Estimated by a model fitted to DFT

crystal & space group & case & theory & remark & result \\
\hline
wurtzite AlN & P63mc & Mg_Al-N_i complex & surrogate HSE06 & shallow levels aren't counted & (-1/-2) level measured from the valence band maximum 3.46 eV \\
α-Al2O3 & - & F_O-Li_Al complex & surrogate HSE06 & shallow levels aren't counted & +1/0 charge-state transition energy above the VBM 0.88 eV \\
diamond-cubic Ge & Fd-3m & Zn on Ge's site next to a vacancy of Ge & ML-estimated HSE06 & shallow levels aren't counted & ε(-1/-2) above the valence band maximum 0.29 eV \\
α-quartz SiO2 & - & Zr at a site normally held by Si in the first coordination shell of one Sb atom in place of a host Si atom & ML-HSE06 & shallow levels aren't counted & thermodynamic charge transition level (+1/-1) from the valence band 4.53 eV \\
monoclinic ZrO2 & - & complex of substitutional Nb on the Zr sublattice and an extra, interstitial Fe atom & ML-estimated HSE06 & shallow levels aren't counted & energy of the +4/+3 transition above the valence band top 1.39 eV \\
monoclinic HfO2 & - & interstitial N atom adjacent to substitutional Ba on the Hf site & ML-estimated HSE06 & shallow levels aren't counted & 0/-1 ionization level above the VBM 2.4 eV \\
4H-SiC & P63mc & F_C-Na_i complex & estimated HSE06 & shallow levels aren't counted & +3/+2 charge-state transition energy above the VBM 0.35 eV \\
hexagonal La2O3 & P-3m1 & Re_La-Na_i pair & surrogate HSE06 & shallow levels aren't counted & +2/+1 ionization level above the VBM 3.68 eV \\